Properties predicted by machine learning for possibly hypothetical materials (not simulated directly).

compound, symmetry, system, method, result
V8Sb, I4/mmm, (301) surface, an ML model of the study of adsorption in HSE06+D4 (starting from r2SCAN's structures), HSE06-D4 adsorption energy of CO -3.20 eV
Ru3ZnAs2 (911) surface, Cmmm, -, ML-RPBE, E_ads(H) from RPBE -0.40 eV
Zr3FeGe3, C2/m, (021) surface, an ML model of the study of adsorption in HSE06 (starting from r2SCAN's structures), energy of adsorption of HCOO from the Heyd–Scuseria–Ernzerhof (HSE06) functional -3.34 eV
α-Ca2SiO4 (0001) surface, P-3m1, -, ML-r2SCAN, Ead of F using r²SCAN 0.07 eV